Estimated by a model fitted to DFT

4H-SiC, S at a C site next to S on the C site; ML-HSE06; energy released by the reaction S_C(0) + S_C(0) → S_C–S_C(0) 0.27 eV
fluorite CaF2, B on Ca's site next to interstitial H; estimated HSE06; energy released by the reaction B_Ca(+1) + H_i(+1) → B_Ca–H_i(+2) 0.72 eV